Values estimated by a neural network for materials that may not exist

| compound | theory | remark | work of separation [J/m²] |
|---|---|---|---|
| P63/mmc TaS2(0001) on P63/mmc Ti2AlC(0001), fit 2 | ML-r2SCAN+rVV10 | this method failed a lab check | 3.71 |